Compound; Space group; System; Functional; Result
Ca2Sn2Sb3As; C2; -; ML-DFT-r2SCAN; average lattice thermal conductivity κ_L at 300 K without isotope scattering (Boltzmann transport equation, r2SCAN) 0.74 W m⁻¹ K⁻¹
Cs₈MgSnGe₂S₁₁; P1̄; for T = 300 K; ML-r²SCAN+rVV10; k_L (no isotope scattering) 0.322 W m⁻¹ K⁻¹
Ba₂AgScO₄; P2₁; for T = 300 K; ML-DFT-r2SCAN; k_L (no isotope scattering) 1.40 W m⁻¹ K⁻¹
MoNiO₃; R3; for T = 300 K; ML-r²SCAN+U; k_L (no isotope scattering) 12.3 W m⁻¹ K⁻¹
Ba₃PdO₂(BO₃)₂; Cm; for T = 300 K; ML-DFT-r2SCAN; k_L (no isotope scattering) 1.62 W m⁻¹ K⁻¹
ordered Ba₀.₅Sr₀.₅NbF₇; Pbcn; for T = 300 K; ML-DFT-r2SCAN; k_L (no isotope scattering) 0.79 W m⁻¹ K⁻¹
Ag2CdSiS4; I-42m; temperature: 300; ML-r²SCAN+rVV10; average lattice thermal conductivity κ_L at 300 K without isotope scattering (Boltzmann transport equation, r2SCAN) 0.69 W m⁻¹ K⁻¹
Ca₁₅HfO₁₇; Pmm2; -; ML-r²SCAN+rVV10; average lattice thermal conductivity κ_L at 300 K without isotope scattering (Boltzmann transport equation, r2SCAN) 10.4 W m⁻¹ K⁻¹